film of Sb (0001) on Hf-terminated SrHfO3 (101) by ML-r2SCAN+rVV10 with HSE06 band edges → electron barrier 3.4 eV
Cd2Mg4P6Sb4Zn (Pc), T = 300 K by ML-r²SCAN → isotopically pure lattice thermal conductivity 2.4 W/(m K)
B8C4V8W3Zr (Cmmm) by ML-r²SCAN → bulk modulus 301 GPa
Al2HfMn2TiY2 (P-4m2) by ML-r²SCAN → bulk modulus 74 GPa
TaN (100) contact to single-layer PbI2 by ML-r2SCAN+rVV10 with HSE06 band edges (remark: this method failed a lab check) → electron barrier 0.5 eV
Cu11ScSi (R-3m) by ML-r²SCAN → predicted band gap 0.0 eV
Fe4Ni (Fmmm), (001)-oriented surface by ML-r2SCAN+rVV10 → work function 4.6 eV
CsMoO6P (Fddd) by ML-HSE → electronic permittivity 2.9
CaB2S4 (R-3), B on S's site by ML-DD-RSH-CAM (remark: further charges may be stable) → transition level above valence band (0/-1) 3.3 eV
InGaAs (25% In)/In0.9375Al0.0625As0.6875Sb0.3125 heterojunction, strained to InP (001) by ML-HSE06 with spin–orbit coupling (remark: this method failed a lab check) → hole barrier from the first layer into the second -0.4 eV
HSe2Y (Pmn21), substitutional O on the Se site by an ML model of the study of a defect (r2SCAN+rVV10, against HSE06's band edges) (remark: further charges may be stable) → defect's formation energy in mid-gap, under the growth that favours it 1.4 eV
amorphous Si0.5Y0.35Ti0.15O1.22N0.41 by ML-r²SCAN (remark: a learned potential made the glass) → formation energy -2.8 eV/atom